Surrogate-model predictions

Within ML-r²SCAN+rVV10 and r²SCAN, rhombohedral CaLaPTe (R3m) is found to have a hole Fröhlich coupling constant of 1.02.

Within ML-r2SCAN, GdV3O9 (C2221) is found to have a hole Fröhlich coupling constant of 6.0.

Within ML-r²SCAN+rVV10 and r²SCAN, orthorhombic BIn7P8 (Pnn2) is found to have a hole Fröhlich coupling constant of 0.35.

monoclinic GdP2S7Tl2 (C2/m) was studied in ML-r²SCAN+rVV10 and r²SCAN, where its hole Fröhlich coupling constant equals 3.08.